| crystal | symmetry | functional | maximum effective transverse piezoelectric coefficient e31,f [C/m²] |
|---|---|---|---|
| RbAlO2 (rubidium aluminate) | Pna21 | ML-r²SCAN | 0.37 |
| ordered CuGe0.5Sn0.5S2 | I-42m | ML-r²SCAN | 0.44 |
| SrZn2Te3 | P213 | ML-r²SCAN | 0.186 |
| Zn4OF11 | P1 | ML-r2SCAN+U and HSE06 | 0.40 |